As4Se5S in P21, (111) surface by ML-r2SCAN+rVV10 => surface energy per unit area 0.26 J m-2
Na2MgSiO4 in I-4, No. 82, (112) slab by ML-r²SCAN => surface energy per unit area 1.16 J m-2
AmTa9Te6S2 in P312, No. 149, (0001) slab by ML-r²SCAN => surface energy per unit area 0.45 J m-2
HgIBr (mercury(II) bromide iodide) in Cmc2_1, No. 36, (023) slab by ML-r2SCAN+rVV10 => surface energy per unit area 0.18 J m-2
Ba2Sr(PO4)2 in R-3m, No. 166, (01-18) slab by ML-PBEsol => surface energy per unit area 0.64 J m-2
Zn3MoO6 in R3, No. 146, (10-14) slab by ML-r²SCAN => surface energy per unit area 0.83 J m-2
Ti5Al2W3 in R-3m, No. 166, (01-12) slab by ML-r²SCAN => surface energy per unit area 2.50 J m-2
Li2WO4 (lithium tungsten oxide) in Fd-3m, No. 227, (100) slab by ML-r²SCAN => surface energy per unit area 0.57 J m-2
Zr3HfO in Pm-3m, (100) surface by ML-r²SCAN => surface energy per unit area 1.64 J m-2
BeZnSn2As4 in P2, No. 3, (101) slab by ML-r²SCAN => surface energy per unit area 0.76 J m-2
Sr4ON2 in P2_1/c, No. 14, (010) slab by ML-r²SCAN => surface energy per unit area 0.71 J m-2
Cr3CoP4 in Pm, No. 6, (201) slab by ML-r²SCAN => surface energy per unit area 1.42 J m-2
Mg4NiTe6S in P-4m2, No. 115, (113) slab by ML-r2SCAN+rVV10 => surface energy per unit area 0.42 J m-2
TaSb2 (tantalum diantimonide) in P6_222, No. 180, (11-21) slab by ML-r²SCAN => surface energy per unit area 0.93 J m-2
LiGaS2 in P42/mmc, (101) surface by ML-r²SCAN => surface energy per unit area 0.45 J m-2
CaNi in Pm-3m, No. 221, (221) slab by ML-r²SCAN => surface energy per unit area 0.75 J m-2